Machine-learning estimates, not calculations

Calculations on Sr3P2O8 (0001) (R-3m) covered by NdSF (001) (P4/nmm) with surrogate r2SCAN+rVV10 yield a work per unit area to separate the interface into two free surfaces of 0.44 J m-2.